Machine-learning estimates, not calculations

[ML-HSE06] monoclinic HfO2 (P21/c), As on O's site next to In on Hf's site: binding energy E_b for As_O⁰ + In_Hf⁻ ⇌ (As_O-In_Hf)⁻ (energy released on pairing) = 0.48 eV